Machine-learning estimates, not calculations

A complex of boron replacing a silicon atom and a Ni_i interstitial in beta-SiC was studied in ML-predicted HSE06, where its energy lowering upon pairing, B_Si(0) + Ni_i(+1) → B_Si–Ni_i(+1) equals 1.89 eV. A single B atom replacing Hf paired with H at an interstitial site at nearest-neighbour distance in monoclinic HfO2 (P21/c) was studied in ML-HSE06, where its pair binding energy at total charge -2 equals 1.16 eV.